Calculated results with some random noise added

approximate HSE06 predicts that the copper-nitrogen pair (Cu_i–N_O) in monoclinic hafnium(IV) oxide (remark: N_O–Cu_i(+5) may not be converged; the host may rearrange around N_O(+3)) has a binding energy (positive if they attract) (N_O(+3) + Cu_i(+2) → N_O–Cu_i(+5)) of -1.4 eV. approximate HSE06 gives Mg on Hf's site next to Ti on Hf's site in HfZrO4 (space group Pc) (an ordered alloy) a binding energy (positive if they attract) (Mg_Hf(-2) + Ti_Hf(0) → Mg_Hf–Ti_Hf(-2)) of 0.27 eV.